ML estimates for materials that may not exist

With ML-r2SCAN, we obtain for nitrogen in aluminum at 500 K a ΔG<sub>seg</sub> (bulk → GB) of -0.4 eV. Calculations on NiPd6Ga (space group P4/mmm) with ML-PBEsol with spin–orbit coupling yield a resistivity ρ at 300 K of 22 micro-ohm cm. Calculations on the Pt(100)–ML PtTe<sub>2</sub> interface with ML-r2SCAN+rVV10 with HSE06 band edges (remark: this method failed a lab check) yield an n-SBH of 1.0 eV. Calculations on In migration by the interstitial mechanism in SmSrIn (space group Cc) (path: the easiest) with ML-r2SCAN on a learned potential's paths yield a migration barrier of 0.6 eV.